# Machine-learning estimates for real and hypothetical materials

Crystal	Symmetry	Case	Theory	Remark	(0/-) charge transition level above the VBM [eV]
SnBaP2	I-42d	P-on-Sn antisite defect	ML-r2SCAN with HSE06 band edges	further charges may be stable	1.10
YSbS3	Pnma	S-site F	ML-r2SCAN with HSE06 band edges	further charges may be stable	1.70
Na3MoO3N	Pmn21	O self-interstitial	ML-r2SCAN with HSE06 band edges	further charges may be stable	3.11
ordered Mg0.4Cd0.6Se	I-4m2	Se-site N	ML-r2SCAN+rVV10 with HSE06 band edges	further charges may be stable	0.38